InP/Al0.125Ga0.875As on InSb(110) by ML-HSE06+SOC (remark: this method failed a lab check) => electron barrier from the first layer into the second -0.29 eV
Cd0.875Zn0.125Se/Al0.9375Ga0.0625As0.8125Sb0.1875 heterostructure on a (001) Zn0.375Cd0.625Se substrate by ML-HSE06+SOC (remark: this method failed a lab check) => electron barrier from the first layer into the second 0.81 eV
AlP0.9375As0.0625/Al0.625In0.375As heterostructure on a (001) GaAs substrate by ML-HSE06+SOC (remark: this method failed a lab check) => electron barrier from the first layer into the second 0.53 eV
Ge0.875Sn0.125/Si0.28125Ge0.71875 on Si0.75Ge0.25(001) by ML-HSE06+SOC (remark: this method failed a lab check) => electron barrier from the first layer into the second 0.00 eV
Ge0.53125Si0.46875/Zn0.375Cd0.625S0.625Se0.375 heterostructure on a (110) Ge substrate by ML-HSE06+SOC (remark: this method failed a lab check) => electron barrier from the first layer into the second -0.30 eV
In0.4375Ga0.5625As0.75Sb0.25/AlAs0.3125Sb0.6875 on GaAs0.0625Sb0.9375(001) by ML-HSE06+SOC (remark: this method failed a lab check) => electron barrier from the first layer into the second 0.98 eV
In0.5625Al0.25Ga0.1875As/Si0.03125Ge0.96875 on GaAs(110) by ML-HSE06+SOC (remark: this method failed a lab check) => electron barrier from the first layer into the second 0.10 eV
GaAs0.9375P0.0625/In0.1875Ga0.8125As on In0.4375Ga0.5625As(001) by ML-HSE06+SOC (remark: this method failed a lab check) => electron barrier from the first layer into the second -0.17 eV
Zn0.875Cd0.125Se0.1875Te0.8125/InAs heterostructure on a (001) InAs0.5625P0.4375 substrate by ML-HSE06+SOC (remark: this method failed a lab check) => electron barrier from the first layer into the second -1.27 eV
Mg0.9375Cd0.0625S/GaAs heterostructure on a (110) Ge substrate by ML-HSE06+SOC (remark: this method failed a lab check) => electron barrier from the first layer into the second -0.43 eV
Zn0.5Mg0.5S0.375Se0.625/Ga0.3125Al0.6875Sb heterostructure on a (001) InP substrate by ML-HSE06+SOC (remark: this method failed a lab check) => electron barrier from the first layer into the second 0.25 eV
Ge0.75Si0.25/AlAs heterostructure on a (110) Ge substrate by ML-HSE06+SOC (remark: this method failed a lab check) => electron barrier from the first layer into the second 0.03 eV
CdSe0.9375Te0.0625/InAs0.375P0.625 on InAs0.5P0.5(001) by ML-HSE06+SOC (remark: this method failed a lab check) => electron barrier from the first layer into the second 0.06 eV
In0.4375Al0.5625As0.875Sb0.125/In0.5Al0.3125Ga0.1875As heterostructure on a (001) AlP substrate by ML-HSE06+SOC (remark: this method failed a lab check) => electron barrier from the first layer into the second -0.01 eV
Ga0.75In0.25N/In0.25Al0.1875Ga0.5625N heterostructure on a (0001) In0.125Ga0.875N substrate by ML-HSE06+SOC (remark: this method failed a lab check) => electron barrier from the first layer into the second 0.22 eV
In0.75Al0.25As0.5625P0.4375/Al0.25Ga0.75As0.125Sb0.875 heterostructure on a (001) InAs0.5625P0.4375 substrate by ML-HSE06+SOC (remark: this method failed a lab check) => electron barrier from the first layer into the second 0.56 eV
GaAs/In0.125Al0.4375Ga0.4375As heterostructure on a (110) GaAs substrate by ML-HSE06+SOC (remark: this method failed a lab check) => electron barrier from the first layer into the second 0.28 eV
Ge/In0.3125Al0.6875As on Zn0.5Cd0.5Se(001) by ML-HSE06+SOC (remark: this method failed a lab check) => electron barrier from the first layer into the second 0.56 eV
Ge/Al0.3125In0.6875As heterostructure on a (001) GaAs substrate by ML-HSE06+SOC (remark: this method failed a lab check) => electron barrier from the first layer into the second -0.12 eV
ZnTe0.9375Se0.0625/ZnTe heterostructure on a (001) InAs substrate by ML-HSE06+SOC (remark: this method failed a lab check) => electron barrier from the first layer into the second 0.10 eV
Ga0.8125Al0.1875As/Ga0.125In0.875P heterostructure on a (001) In0.0625Ga0.9375As substrate by ML-HSE06+SOC (remark: this method failed a lab check) => electron barrier from the first layer into the second -0.23 eV
Hg0.1875Mg0.8125S/InAs on InP(001) by ML-HSE06+SOC (remark: this method failed a lab check) => electron barrier from the first layer into the second -0.76 eV
Al0.625Ga0.375P0.375Sb0.625/Al0.3125In0.6875As heterostructure on a (001) InP substrate by ML-HSE06+SOC (remark: this method failed a lab check) => electron barrier from the first layer into the second -0.62 eV
CdS0.75Te0.25/Si0.34375Ge0.625Sn0.03125 on GaAs(001) by ML-HSE06+SOC (remark: this method failed a lab check) => electron barrier from the first layer into the second 0.47 eV
Ge0.53125Si0.46875/Al0.8125Ga0.1875P0.875Sb0.125 heterostructure on a (110) GaAs substrate by ML-HSE06+SOC (remark: this method failed a lab check) => electron barrier from the first layer into the second 0.00 eV
Ga0.25In0.75P/In0.1875Al0.8125As0.75Sb0.25 heterostructure on a (001) GaAs substrate by ML-HSE06+SOC (remark: this method failed a lab check) => electron barrier from the first layer into the second 0.18 eV
Al0.9375Ga0.0625As0.3125P0.6875/Ge0.375Si0.625 heterostructure on a (001) GaAs substrate by ML-HSE06+SOC (remark: this method failed a lab check) => electron barrier from the first layer into the second -0.06 eV
Ge0.875Si0.125/Ge0.4375Si0.5625 heterostructure on a (001) Si substrate by ML-HSE06+SOC (remark: this method failed a lab check) => electron barrier from the first layer into the second -0.18 eV
Si0.25Ge0.75/ZnS0.5Te0.5 on GaAs(001) by ML-HSE06+SOC (remark: this method failed a lab check) => electron barrier from the first layer into the second 0.36 eV
GaP0.0625As0.9375/Ga0.25Al0.75As heterostructure on a (001) GaAs substrate by ML-HSE06+SOC (remark: this method failed a lab check) => electron barrier from the first layer into the second 0.19 eV
Zn0.5Hg0.5Te/Mg0.25Cd0.75Te heterostructure on a (001) In0.75Ga0.25Sb substrate by ML-HSE06+SOC (remark: this method failed a lab check) => electron barrier from the first layer into the second 0.63 eV
GaSb0.875As0.125/InP0.625As0.375 heterostructure on a (001) InAs0.5625P0.4375 substrate by ML-HSE06+SOC (remark: this method failed a lab check) => electron barrier from the first layer into the second -0.52 eV